Surrogate-model predictions

1. fcc Al (111)/hexagonal ScB₂ (101̄1) junction: ML-r2SCAN+rVV10 work of separation W_sep 2.38 J/m²
2. Cmce KO(110) on Fd-3m C(100): ML-r2SCAN+rVV10 work of separation W_sep 0.94 J/m²
3. CsCl-type ThTe (110)/tetragonal Ba₂Nb₅O₉ (001) junction: ML-r2SCAN+rVV10 work of separation W_sep 1.65 J/m²
4. B2 HoMg (100)/tetragonal Y₂BiO₂ (101) junction: ML-r2SCAN+rVV10 work of separation W_sep 2.27 J/m²
5. tetragonal CoSn₂ (110)/monoclinic MgMoO₄ (110) junction: ML-r2SCAN+rVV10 (remark: this method failed a lab check: work of separation) work of separation W_sep 0.39 J/m²
6. orthorhombic Ru₅Si₃ (010)/tetragonal RbAlF₄ (100) junction: ML-r2SCAN+rVV10 (remark: this method failed a lab check: work of separation) work of separation W_sep 0.53 J/m²
7. body-centered tetragonal In (001)/marcasite-type NiSb₂ (101) junction: ML-r2SCAN+rVV10 work of separation W_sep 1.24 J/m²
8. TiSi₂ (010) [Fddd]/hexagonal Ti₂GaC (0001) junction: ML-r2SCAN+rVV10 work of separation W_sep 3.86 J/m²
9. Pm-3m Cu3Au(100) on P6/mmm MgB2(0001): ML-r2SCAN+rVV10 work of separation W_sep 4.18 J/m²
10. cubic ScAl₃ (100)/PbFCl-type LaSF (001) junction: ML-r2SCAN+rVV10 (remark: this method failed a lab check: work of separation) work of separation W_sep 1.45 J/m²
11. hexagonal Mo₂GaC (0001)/β′-NbRu (110) junction: ML-r2SCAN+rVV10 work of separation W_sep 5.62 J/m²
12. R-3 CaSnO3(10-14) on Pnma Bi2S3(100): ML-r2SCAN+rVV10 work of separation W_sep 0.6 J/m²
13. hexagonal MoN (101̄1)/hexagonal VB₂ (101̄2) junction: ML-r2SCAN+rVV10 work of separation W_sep 3.69 J/m²
14. Cmcm YSi(111) on Fm-3m Co2MnSi(111): ML-r2SCAN+rVV10 work of separation W_sep 3.53 J/m²
15. tetragonal WSi₂ (110)/rhombohedral KErS₂ (101̄4) junction: ML-r2SCAN+rVV10 (remark: this method failed a lab check: work of separation) work of separation W_sep 1.06 J/m²
16. Y(0001) on ZrN(110) (rock salt structure): ML-r2SCAN+rVV10 (remark: this method has passed no lab check, and failed one on pairs that react) work of separation W_sep 3.47 J/m²